According to ML-r²SCAN+rVV10 with HSE06 band edges, Pd(001) on ZnF2(110) (rutile structure) has an n-type Schottky barrier height of 1.85 eV.
According to ML-r²SCAN, hexagonal YCu<sub>2</sub>Bi (P6<sub>3</sub>/mmc) has a free-carrier plasma frequency of 2.80 eV.
According to ML-r²SCAN+rVV10 on a learned potential's paths, Cs hopping between interstitial positions in hexagonal CsScSe<sub>2</sub> (P6<sub>3</sub>/mmc) (ion charge: 1, path: the easiest) has a migration barrier of 0.14 eV.
According to ML-HSE, amorphous Si75La25 oxynitride with 16% N (remark: a learned potential made the glass) has an estimated E<sub>g</sub> including tail states of 4.76 eV.
According to ML-r²SCAN, a dilute Mo solute in Cu (Fm-3m) has a heat of solution ΔH<sub>sol</sub> from the pure element of 2.04 eV.
According to ML-r²SCAN+rVV10, a neutral S vacancy (V<sub>S</sub>) in orthorhombic Sc<sub>2</sub>S<sub>3</sub> (Fddd) (at the S-rich extreme) has an energy of formation of 4.06 eV.
At the ML-r²SCAN level, Zr<sub>3</sub>Nb on top of a-ZrO<sub>2</sub> (remark: a learned potential made the glass) shows a work of separation W<sub>sep</sub> without relaxation of 4.14 J/m².
At the ML-r²SCAN level, crystalline Zr<sub>3</sub>Mo on top of a-ZrO<sub>2</sub> (remark: a learned potential made the glass) shows a work of separation W<sub>sep</sub> without relaxation of 4.13 J/m².